Approximate values: calculated results with some random noise added.

Approximate PBE0 puts the binding energy of the complex (W_Hf•• + Y_Hf′ -> (W_Hf–Y_Hf)•, energy released on pairing) for the complex formed by W on the Hf site and Y on the Hf site in ordered Hf0.5Zr0.5O2 (Pc, #7, ordered arrangement of the alloy atoms) at 0.40 eV.
The trap level Et − Ev (2-/3-) that approximate r2SCAN meta-GGA assigns to the complex formed by Li on the Al site and Li on the Al site in wurtzite aluminium nitride (P63mc, #186) (remark: Li_Al–Li_Al can rearrange into a lower defect) is about 1.61 eV.
With approximate r2SCAN meta-GGA, the energy required to form a vacancy for Ta migration by the vacancy mechanism in Nb (Im-3m, bcc, on Nb's site, paired with a vacancy of Nb) is 2.7 eV.
The approximate r2SCAN meta-GGA functional places the lowest energy found relative to the nearest-neighbour configuration for defects 5.92 Å apart in charge state 0 for the complex formed by C on the As site and Te on the As site in CuAu-I ordered In0.5Ga0.5As (P-4m2, #115, ordered arrangement of the alloy atoms) at -0.02 eV.
Modelling YGa on β-Ga2O3(100) (remark: this method failed its lab check) with approximate r²SCAN with HSE06 band edges, one finds that the ΦBn is about -0.76 eV.
Approximate HSE06 hybrid DFT predicts the Em in the (0 0 1) plane for Ru migration by the interstitial mechanism in BN (P63/mmc, hexagonal, charge +2) to be 3.28 eV.
